Surrogate-model predictions

monoclinic Pt<sub>5</sub>Se<sub>4</sub>(001) on an orthorhombic YSi(111) substrate by ML-predicted r2SCAN+rVV10 -> work of separation 2.1 J/m^2
tetragonal Hf<sub>3</sub>Te<sub>2</sub>(001) on an α-Co<sub>2</sub>Si(001) substrate by ML-predicted r2SCAN+rVV10 -> work of separation 1.1 J/m^2
orthorhombic Ir<sub>3</sub>Si<sub>4</sub>(100) on a monoclinic Pd<sub>7</sub>Se<sub>2</sub>(001) substrate by ML-predicted r2SCAN+rVV10 -> work of separation 3.7 J/m^2
B32 LiGa(110) on an orthorhombic LaYO<sub>3</sub>(001) substrate by ML-predicted r2SCAN+rVV10 (remark: this method failed a lab check: work of separation) -> work of separation 1.5 J/m^2
orthorhombic Ti<sub>3</sub>B<sub>4</sub>(001) on a rhombohedral SrCN<sub>2</sub>(11-20) substrate by ML-predicted r2SCAN+rVV10 (remark: this method failed a lab check: work of separation) -> work of separation 1.2 J/m^2
BiOCl(001)–Nb(110) interface by ML-predicted r2SCAN+rVV10 (remark: this method failed a lab check: a work of adhesion's change between two substrates) -> work of separation 1.2 J/m^2
orthorhombic Ag<sub>5</sub>SbS<sub>4</sub>(110) on a cubic LiCl(100) substrate by ML-predicted r2SCAN+rVV10 -> work of separation 0.2 J/m^2
I-4 Ti3Ge(110) on P4/mmm K2PdCl4(100) by ML-predicted r2SCAN+rVV10 (remark: this method failed a lab check: work of separation) -> work of separation 1.3 J/m^2